Estimated by a model fitted to DFT

3C-SiC, one Mg atom in place of a host Si atom and the Bi-on-Si substitution side by side by estimated HSE06 (remark: shallow levels aren't counted) => thermodynamic +1/0 level above the valence band 0.26 eV
rock-salt MgO, C atom at an interstitial site beside Sc substituting for Mg by ML-HSE06 (remark: shallow levels aren't counted) => thermodynamic charge transition level (0/-1) from the valence band 4.63 eV
alpha-Al2O3 (space group R-3c), substitutional Sr on the Al site directly beside F at a site normally held by O by surrogate HSE06 (remark: shallow levels aren't counted) => transition level for 0/-2 relative to the VBM 7.6 eV
hafnon, HfSiO4, Ba_Hf-V_Hf pair by surrogate HSE06 (remark: shallow levels aren't counted) => 0/-2 level, VBM-referenced 1.85 eV
HfZrO4 (space group Pc), complex of In substituting for Zr and W replacing a Hf atom, an ordered alloy by ML-HSE06 (remark: shallow levels aren't counted) => thermodynamic 0/-1 level above the valence band 3.66 eV
β-Ga2O3, substitutional Mo on the Ga site immediately neighbouring one F atom in place of a host O atom by ML-estimated HSE06 (remark: shallow levels aren't counted) => transition level above valence band (+3/+2) 1.62 eV
h-BN, 1NN complex of substitutional As on the N site with the Al_B substitutional defect by estimated HSE06 (remark: shallow levels aren't counted) => +1/0 charge-state transition energy above the VBM 1.5 eV
wurtzite GaN (space group P63mc), Ba on Ga's site next to Be on Ga's site by ML-estimated HSE06 (remark: shallow levels aren't counted) => transition level above valence band (+1/0) 0.39 eV
monoclinic HfO2 (space group P21/c), complex of tungsten on the hafnium site and tungsten in place of one hafnium atom by ML-predicted HSE06 (remark: shallow levels aren't counted) => -2/-3 thermodynamic level (from VBM) 5.51 eV
cubic GaAs, W on the Ga sublattice and Ba on the Ga sublattice side by side by ML-estimated HSE06 (remark: shallow levels aren't counted) => transition level above valence band (+1/0) 0.65 eV
wurtzite ZnO (space group P63mc), Sn on Zn's site next to Zr on Zn's site by ML-predicted HSE06 (remark: shallow levels aren't counted) => E(+4/+3) − E_VBM 1.59 eV
monoclinic ZrO2, single Ga atom replacing O and the O vacancy on neighbouring sites by ML-predicted HSE06 (remark: shallow levels aren't counted) => +2/+1 ionization level above the VBM 2.64 eV
zinc-blende InP (space group F-43m), complex of rhenium substituting for indium and scandium in place of one indium atom by ML-estimated HSE06 (remark: shallow levels aren't counted) => ε(+2/+1) − E_V 0.6 eV
anatase TiO2, Nb on Ti's site next to interstitial Cl by estimated HSE06 (remark: shallow levels aren't counted) => energy of the +2/+1 transition above the valence band top 2.62 eV
diamond cubic Si (space group Fd-3m), extra Cu atom between lattice sites as a nearest neighbour of one Li atom in an interstitial position by surrogate HSE06 (remark: shallow levels aren't counted) => transition level above valence band (+2/+1) 0.6 eV
2H-WS2 (space group P63/mmc), complex of bromine replacing a sulfur atom and silicon in place of one sulfur atom by ML-predicted HSE06 (remark: shallow levels aren't counted) => +1/0 level relative to the VBM 0.29 eV
hexagonal La2O3 (space group P-3m1), complex of a N_O substitution and interstitial chlorine by ML-predicted HSE06 (remark: shallow levels aren't counted) => energy of the +4/+3 transition above the valence band top 1.61 eV
tetragonal SrTiO3, Mg occupying one Sr site and the C-on-O substitution side by side by surrogate HSE06 (remark: shallow levels aren't counted) => ε(0/-2) − E_V 2.8 eV
SiGe, ordered as zinc blende (the real alloy is random), complex of the H interstitial and the Si_i defect at nearest-neighbour separation by ML-estimated HSE06 (remark: shallow levels aren't counted) => transition level for 0/-1 relative to the VBM 0.94 eV
fluorite CeO2, empty Ce lattice site and As on the O sublattice side by side by estimated HSE06 (remark: shallow levels aren't counted) => +5/+3 level, VBM-referenced 0.96 eV
diamond, nearest-neighbor pair of a H_i interstitial and a Cr atom at an interstitial site by ML-estimated HSE06 (remark: shallow levels aren't counted) => transition level for +2/+1 relative to the VBM 0.32 eV
α-quartz SiO2, 1NN complex of I occupying one O site with Al at a site normally held by Si by ML-HSE06 (remark: shallow levels aren't counted) => +2/+1 charge-state transition energy above the VBM 0.81 eV
cubic GaP, one W atom in place of a host Ga atom paired with a single N atom replacing P at nearest-neighbour distance by ML-estimated HSE06 (remark: shallow levels aren't counted) => thermodynamic +1/0 level above the valence band 1.39 eV
rutile SnO2 (space group P42/mnm), Ga_O-Nb_Sn pair by ML-HSE06 (remark: shallow levels aren't counted) => ε(+4/+2) − E_V 1.42 eV
fluorite CaF2, one O atom in place of a host F atom with C substituting for Ca as its nearest neighbour by ML-predicted HSE06 (remark: shallow levels aren't counted) => E(+3/+2) − E_VBM 1.41 eV
bulk 2H-MoS2, Ga_Mo-P_S pair by ML-estimated HSE06 (remark: shallow levels aren't counted) => transition level above valence band (-2/-3) 1.08 eV
beta-Si3N4, In on Si's site next to Zr on Si's site by estimated HSE06 (remark: shallow levels aren't counted) => (-2/-3) level measured from the valence band maximum 5.43 eV
wurtzite AlN (space group P63mc), single Cd atom replacing Al paired with B at a site normally held by Al at nearest-neighbour distance by ML-predicted HSE06 (remark: shallow levels aren't counted) => (0/-1) level measured from the valence band maximum 1.28 eV
bixbyite Sc2O3, C_i defect paired with an interstitial Li atom at nearest-neighbour distance by ML-estimated HSE06 (remark: shallow levels aren't counted) => energy of the +1/-1 transition above the valence band top 3.6 eV
rhombohedral perovskite LaAlO3, substitutional Li on the Al site and the Zn_Al substitutional defect side by side by ML-HSE06 (remark: shallow levels aren't counted) => (-2/-3) level measured from the valence band maximum 1.24 eV
diamond-cubic Ge, Sb_Ge substitutional defect next to the K interstitial by ML-predicted HSE06 (remark: shallow levels aren't counted) => energy of the +2/0 transition above the valence band top 0.66 eV
zinc-blende ZnSe, Mo atom occupying a Zn site paired with a V_Zn vacancy by ML-predicted HSE06 (remark: shallow levels aren't counted) => position of the 0/-1 level above the VBM 1.3 eV